compound	symmetry	functional	static dielectric constant
KErP₄O₁₂	P2₁	ML-r²SCAN	6.6